Formula  Space group  Theory  Effective mass of conduction electrons within the a–b plane [mₑ]
tetragonal Cs3F7Sr2  I4/mmm, No. 139  ML-r2SCAN meta-GGA  0.5